Within ML-PBEsol+SOC, MnSi in No. 194 is found to have a room-temperature resistivity of 26.5 micro-ohm cm.
BiNbPu2 in No. 123 was studied in ML-GGA-PBEsol, where its room-temperature resistivity equals 96 micro-ohm cm.
Al3CoNb3Ge2 in No. 189 was studied in ML-r2SCAN meta-GGA, where its room-temperature resistivity equals 76 micro-ohm cm.
SrFeZnP in P4/nmm was studied in ML-PBEsol+SOC, where its room-temperature resistivity equals 36.7 micro-ohm cm.
Within ML-r2SCAN meta-GGA, YTa2Os3 in P4/mmm is found to have a room-temperature resistivity of 27.9 micro-ohm cm.
ReMoC2 in No. 141 was studied in ML-r2SCAN meta-GGA, where its room-temperature resistivity equals 18.4 micro-ohm cm.
Within ML-PBEsol+SOC, Li14Y7MgGa2Ge14 in R3m is found to have a room-temperature resistivity of 39.4 micro-ohm cm.
Within ML-r2SCAN meta-GGA, Ti3MoN5 in C2 is found to have a room-temperature resistivity of 84 micro-ohm cm.
Within ML-r2SCAN meta-GGA, Al5Sc6 in No. 12 is found to have a room-temperature resistivity of 74 micro-ohm cm.
Within ML-r2SCAN meta-GGA, Ti4FeSb in P4/mmm is found to have a room-temperature resistivity of 65 micro-ohm cm.
Within ML-r2SCAN meta-GGA, K3Pt4Pd4 in I-43m is found to have a room-temperature resistivity of 35.6 micro-ohm cm.
Within ML-r2SCAN meta-GGA, Sc3Ag2Sr in No. 63 is found to have a room-temperature resistivity of 89 micro-ohm cm.
Within ML-r2SCAN meta-GGA, ZnBaSi3 in No. 107 is found to have a room-temperature resistivity of 20.0 micro-ohm cm.
Hf3PaZn4In8Si4C in Amm2 was studied in ML-r2SCAN meta-GGA, where its room-temperature resistivity equals 40.5 micro-ohm cm.
Within ML-r2SCAN meta-GGA, Ga7Zr3 in No. 229 is found to have a room-temperature resistivity of 30.8 micro-ohm cm.
Within ML-GGA-PBEsol, HfTi5Mn3Se12 in R-3m is found to have a room-temperature resistivity of 156 micro-ohm cm.
Within ML-r2SCAN meta-GGA, AlAg3Ge2 in No. 65 is found to have a room-temperature resistivity of 16.0 micro-ohm cm.
Within ML-r2SCAN meta-GGA, Ni3VAl5 in No. 123 is found to have a room-temperature resistivity of 19.0 micro-ohm cm.
Sc5Sn3S in P63/mcm was studied in ML-r2SCAN meta-GGA, where its room-temperature resistivity equals 96 micro-ohm cm.
Within ML-r2SCAN meta-GGA, Ti5NbTe8Se3 in C2/m is found to have a room-temperature resistivity of 163 micro-ohm cm.
Dy2B3C2 in No. 65 was studied in ML-r2SCAN meta-GGA, where its room-temperature resistivity equals 23.8 micro-ohm cm.
ordered Hf0.5Ti0.5Ge in No. 221 was studied in ML-PBEsol+SOC, where its room-temperature resistivity equals 36.4 micro-ohm cm.
InZn2Mg4 in No. 166 was studied in ML-GGA-PBEsol, where its room-temperature resistivity equals 10.2 micro-ohm cm.
Cu3YP2 in No. 12 was studied in ML-GGA-PBEsol, where its room-temperature resistivity equals 41.1 micro-ohm cm.